Surrogate-model predictions

* cubic Au(111)/tetragonal Tb2O2Te(101): estimated r2SCAN+rVV10 (remark: this method failed a lab check: work of separation) work of separation 1.1 J m⁻²
* Pm-3m AuZn(111) on I-4 Ni3P(110): estimated r2SCAN+rVV10 work of separation 2.4 J m⁻²
* cubic Cu3VSe4(110)/hexagonal WS2(0001): estimated r2SCAN+rVV10 work of separation 0.4 J m⁻²
* Ce(111) coating on W5Si3(101): estimated r2SCAN+rVV10 (remark: this method has passed no lab check, and failed one on pairs that react) work of separation 3.4 J m⁻²
* cubic YbHg(111)/cubic TmTl(111): estimated r2SCAN+rVV10 work of separation 2.4 J m⁻²
* hexagonal Zr2InN(0001)/rhombohedral RbLuO2(0001): estimated r2SCAN+rVV10 (remark: this method failed a lab check: work of separation) work of separation 0.6 J m⁻²
* trigonal Sc2C(0001)/orthorhombic CsCuO(110): estimated r2SCAN+rVV10 (remark: this method failed a lab check: work of separation) work of separation 0.5 J m⁻²
* orthorhombic CrB(111)/cubic CuAu3(100): estimated r2SCAN+rVV10 work of separation 3.1 J m⁻²
* rhombohedral BaGeF6(10-10)/cubic BeS(110): estimated r2SCAN+rVV10 work of separation 0.3 J m⁻²
* cubic Ni(100)/cubic Nb(100): estimated r2SCAN+rVV10 work of separation 4.4 J m⁻²
* P-4m2 Si3Ge(112) [diamond structure (110)] on Pnma GdGaO3(100): estimated r2SCAN+rVV10 work of separation 2 J m⁻²
* hexagonal Mg(10-10)/cubic VIr3(100): estimated r2SCAN+rVV10 work of separation 3.7 J m⁻²